ML-r2SCANh predicts that Rb₉Tb₂Dy₃V₄O₂₄ (#2) has a heat of formation of -2.72 eV atom⁻¹. ML-r²SCAN gives FrSr4B3P6 (P-1) a heat of formation of -0.87 eV atom⁻¹.